An O self-interstitial in CaLa2O4 in Pnma, No. 62 (in the growth that favours it most) was studied in ML-r2SCAN with HSE06 band edges (remark: further charges may be stable), where its defect formation energy E^f for a mid-gap Fermi level equals 0.41 eV.
CuNiTeO6 in P42nm, No. 102 was studied in ML-r2SCAN+U, where its ΔE_f equals -0.93 eV per atom.